1. lithium aluminum disulfide in No. 122, V_Li×, Li-rich limit: ML-r2SCAN+rVV10 ΔE_f 4.28 eV
2. (NH4)2SnF6(11-20) slab in No. 164: ML-r2SCAN+rVV10 ionization potential (IP) 9.07 eV
3. YMg3Zr12C4N12 in No. 229: ML-r²SCAN ρ(300 K) 19.8 μΩ cm
4. Li3Pd5 in No. 65: ML-r²SCAN ρ(300 K) 10.5 μΩ cm
5. non-crystalline Se0.79As0.16S0.05: ML-r²SCAN (remark: a learned potential made the glass) ε(0) 9.1
6. amorphous Ge28Sb23Se49: ML-r2SCAN with HSE06's shift (remark: a learned potential made the glass; this method failed a lab check) estimated Tauc gap 0.84 eV
7. NaNdTe2 in Pm: ML-r2SCAN+rVV10 elastic shear modulus 19.7 GPa
8. ordered ZrSn0.5Si1.5 in No. 38: ML-r²SCAN bulk modulus K 116 GPa
9. La2Ti3Zn6O16 in No. 2: ML-r²SCAN isotopically pure average lattice thermal conductivity at 300 K (r2SCAN, BTE) 2.28 W m-1 K-1
10. Al2TeSeCl2 in No. 8: ML-r2SCAN+rVV10 electron effective mass m* 0.46 m₀
11. non-crystalline ZnSnOx (Zn:Sn = 82:18): ML-r2SCAN+rVV10 (remark: a learned potential made the glass) dens. 5.88 g/cm3
12. Ba3(AsO4)2 in R-3m, Si on As's site, in the growth that favours it most: ML-r2SCAN with HSE06 band edges (remark: further charges may be stable) formation energy ΔE_f with the Fermi level at the center of the bandgap -0.13 eV